## PtRh4 [I4/m]
ML-r²SCAN results
elastic constant (C11): 460 GPa

## Mn4InGaC2 [P-6m2]
ML-r²SCAN results
elastic constant (C11): 264 GPa

## Al4Ti3 [I4/mmm]
ML-r²SCAN results
elastic constant (C11): 194 GPa

## Zr2MoGa [P42mc]
ML-r²SCAN results
elastic constant (C11): 209 GPa

## Sr3Cu4Si4 [Immm]
ML-r²SCAN results
elastic constant (C11): 132 GPa

## MgGeUO6 [P-31c]
ML-r²SCAN results
elastic constant (C11): 298 GPa

## Sc2YNi4Si4 [Immm]
ML-r²SCAN results
elastic constant (C11): 261 GPa

## Mg9InCu2Ir2Rh [P4mm]
ML-r²SCAN results
elastic constant (C11): 137 GPa

## Mg2Ni2Si [Immm]
ML-r²SCAN results
elastic constant (C11): 227 GPa

## Ca3Au2 [R-3m]
ML-r²SCAN results
elastic constant (C11): 56 GPa

## CaHfPd2 [P4/mmm]
ML-r²SCAN results
elastic constant (C11): 145 GPa

## Cr4Ni2N [Fd-3m]
ML-r²SCAN results
elastic constant (C11): 306 GPa